Surrogate-model predictions for known or invented materials.

Calculations on Sm5IrAl2 (Pbam) with ML-r²SCAN yield an imaginary part of the interband dielectric function at 1 eV of 34.8. Calculations on SrLa₂Al₃Ga₃Rh₂ (P6̄m2, No. 187) with ML-r²SCAN yield an imaginary part of the interband dielectric function at 1 eV of 27.8. Calculations on Sc2Pd4AlAs3 (Pm) with ML-r²SCAN yield an imaginary part of the interband dielectric function at 1 eV of 24.0. Calculations on Ba₂Ti₂In₃ (C2/m, No. 12) with ML-r²SCAN yield an imaginary part of the interband dielectric function at 1 eV of 26.9. Calculations on Ra6AgS5 (P21/m) with ML-r2SCAN+rVV10 yield an imaginary part of the interband dielectric function at 1 eV of 2.05. With ML-r²SCAN, we obtain for ScAs₄Sn₆ (I4̄2m, No. 121) an imaginary part of the interband dielectric function at 1 eV of 21.1. Calculations on Mn₂WAl (Fm3̄m, No. 225) with ML-r²SCAN yield an imaginary part of the interband dielectric function at 1 eV of 23.9. Calculations on Hf8Ta4Be3Si8 (Cm) with ML-r²SCAN yield an imaginary part of the interband dielectric function at 1 eV of 29.0. Calculations on Ba₂AgZn (P4/mmm, No. 123) with ML-r²SCAN yield an imaginary part of the interband dielectric function at 1 eV of 16.0. Calculations on Mg₂Ga₃Ni₂Ag₂ (Cmce, No. 64) with ML-r²SCAN yield an imaginary part of the interband dielectric function at 1 eV of 42.9. Calculations on LaScSn (P4/nmm, No. 129) with ML-r²SCAN yield an imaginary part of the interband dielectric function at 1 eV of 15.6. With ML-r²SCAN, we obtain for Na₂PuSnS₄ (P2/m, No. 10) an imaginary part of the interband dielectric function at 1 eV of 2.42. With ML-r²SCAN, we obtain for Al3Cu2Mg4 (C2/m) an imaginary part of the interband dielectric function at 1 eV of 52.3. With ML-r²SCAN, we obtain for ScPdAu₂ (Cmcm, No. 63) an imaginary part of the interband dielectric function at 1 eV of 23.8. Calculations on La₂Au₂In₃ (C2/m, No. 12) with ML-r²SCAN yield an imaginary part of the interband dielectric function at 1 eV of 42.8. With ML-r2SCAN+rVV10, we obtain for LaIr2Pd3 (P-3m1) an imaginary part of the interband dielectric function at 1 eV of 49.3. With ML-r²SCAN, we obtain for Ti₂Rh₃Pd₃ (Pmmm, No. 47) an imaginary part of the interband dielectric function at 1 eV of 31.3. With ML-r²SCAN, we obtain for Mg₃Te₂ (Ibam, No. 72) an imaginary part of the interband dielectric function at 1 eV of 6.7. With ML-r²SCAN, we obtain for SmPt2Si (Pnma) an imaginary part of the interband dielectric function at 1 eV of 25.0. With ML-r²SCAN, we obtain for YAu (Cmcm, No. 63) an imaginary part of the interband dielectric function at 1 eV of 40.7. With ML-r²SCAN, we obtain for MoPt₆Cu (P4/mmm, No. 123) an imaginary part of the interband dielectric function at 1 eV of 73. With ML-r²SCAN, we obtain for Zr₂CuAg (Pmma, No. 51) an imaginary part of the interband dielectric function at 1 eV of 23.3. With ML-r²SCAN, we obtain for Sc₄GeCAs (I4mm, No. 107) an imaginary part of the interband dielectric function at 1 eV of 12.3. With ML-r²SCAN, we obtain for Ti3In2Cu8SiN6 (P2/m) an imaginary part of the interband dielectric function at 1 eV of 24.9.